Surrogate-model predictions

SrNbO$_{3}$(100) [Pnma] grown on Sr$_{2}$Nb$_{2}$O$_{7}$(010) [Cmc2$_{1}$] was studied in estimated r2SCAN+rVV10 (remark: this method failed a lab check: work of separation), where its work of separation (WoS) equals 2.7 J/m2.

ZnAl$_{2}$O$_{4}$(100) [Fd$\bar{3}$m] grown on BaTe$_{3}$(001) [P$\bar{4}$2$_{1}$m] was studied in estimated r2SCAN+rVV10, where its work of separation (WoS) equals 1.2 J/m2.

Zr(0001) on ZrSi(210) (FeB structure) was studied in estimated r2SCAN+rVV10 (remark: this method has passed no lab check, and failed one on pairs that react), where its interfacial cleavage energy equals 3.6 J/m2.

Ti(0001) [P6$_{3}$/mmc] grown on LaMg(110) [Pm$\bar{3}$m] was studied in estimated r2SCAN+rVV10, where its work of separation (WoS) equals 2.6 J/m2.

Within estimated r2SCAN+rVV10, NdCd(100) [Pm$\bar{3}$m] grown on Zr$_{5}$Te$_{4}$(110) [I4/m] is found to have a work of separation (WoS) of 1.6 J/m2.

WC(10$\bar{1}$0) [P$\bar{6}$m2] grown on Ta$_{2}$C(01$\bar{1}$1) [P$\bar{3}$m1] was studied in estimated r2SCAN+rVV10, where its work of separation (WoS) equals 4.7 J/m2.

PtIn$_{2}$(111) [Fm$\bar{3}$m] grown on CdTe(111)A [F$\bar{4}$3m] was studied in estimated r2SCAN+rVV10 (remark: this method failed a lab check: work of separation), where its work of separation (WoS) equals 0.9 J/m2.

LuPd(111) [Pm$\bar{3}$m] grown on CaMg$_{2}$Sb$_{2}$(10$\bar{1}$1) [P$\bar{3}$m1] was studied in estimated r2SCAN+rVV10 (remark: this method failed a lab check: work of separation), where its work of separation (WoS) equals 1.6 J/m2.